At the ML-r2SCAN meta-GGA level, HfNbAl2Ga5B7 in #12 shows an interband ε2 (1 eV) of 27.8.